{"compound": "monoclinic As2Te3(100) deposited on antifluorite K2Te(111)", "method": "ML-r2SCAN+rVV10 with HSE06 band edges", "barrier height for holes going from As2Te3 to K2Te [eV]": -0.08}
{"compound": "Zn0.4375Mg0.5625Se0.4375Te0.5625/HgZnTe (Hg fraction 0.25) heterostructure grown on InP(110)", "method": "ML-HSE06+SOC", "remark": "this method failed a lab check", "barrier height for holes going from Zn0.4375Mg0.5625Se0.4375Te0.5625 to Hg0.25Zn0.75Te [eV]": -0.96}
{"compound": "trigonal GeO2(10-10) with a tetragonal ZrO2(001) overlayer", "method": "ML-r2SCAN+rVV10", "remark": "this method failed a lab check", "work of separation [J/m^2]": 2.90}
{"compound": "SrLa2Pt9", "space_group": "R-3m, no. 166", "method": "ML-r²SCAN", "heat of formation [eV atom⁻¹]": -0.95}
{"compound": "CuZn(110) on TiO2(100) (rutile structure)", "method": "ML-r2SCAN+rVV10", "remark": "this method failed a lab check", "work of separation [J/m^2]": 0.62}
{"compound": "Zn3Al10Ge3As16", "space_group": "P-43n", "method": "ML-r²SCAN", "heat of formation [eV atom⁻¹]": -0.47}
{"compound": "ZnReO3", "space_group": "R3c, no. 161", "method": "ML-HSE", "predicted band gap [eV]": 2.25}
{"compound": "hexagonal SrIn2P2(0001) with a rhombohedral CrGeTe3(0001) overlayer", "method": "ML-r2SCAN+rVV10", "remark": "this method failed a lab check", "work of separation [J/m^2]": 0.84}
{"compound": "GeW2TeSe4", "space_group": "I4/mmm", "method": "ML-r²SCAN", "average electron effective mass [m0]": 0.36}
{"compound": "P63/mmc Ru(10-10) on P4/nmm TmOI(001)", "method": "ML-r2SCAN+rVV10 with HSE06 band edges", "remark": "this method failed a lab check; 4f levels left out", "electron Schottky barrier [eV]": 1.09}
{"compound": "Ce12Fe3NiGe8", "space_group": "P-3m1", "method": "ML-r²SCAN", "predicted band gap [eV]": 0.00}
{"compound": "amorphous Sn76Se19Mg5 oxide", "method": "ML-r2SCAN+rVV10", "remark": "a learned potential made the glass", "material density [g/cm3]": 6.00}
{"compound": "Ti5Ge3/β-Ga2O3(100) interface", "method": "ML-r2SCAN with HSE06 band edges", "remark": "this method failed a lab check", "electron Schottky barrier [eV]": 0.16}
{"compound": "hexagonal C(0001) contact to cubic RuSi(100)", "method": "ML-r2SCAN+rVV10 with HSE06 band edges", "remark": "this method failed a lab check", "electron Schottky barrier [eV]": 0.46}
{"compound": "stack with a mixed oxide of polonium (75%) and strontium (25%) between amorphous SiO2 and amorphous HfO2", "method": "ML-r²SCAN", "remark": "a learned potential made the glass; this method failed a lab check; the HfO2 is largely crystalline", "change in threshold voltage [V]": -0.943}
{"compound": "amorphous 70.1TeO2·29.9Ta2O5", "method": "ML-r2SCAN with HSE06's shift", "remark": "a learned potential made the glass; this method failed a lab check", "predicted band gap energy by the Tauc method [eV]": 3.88}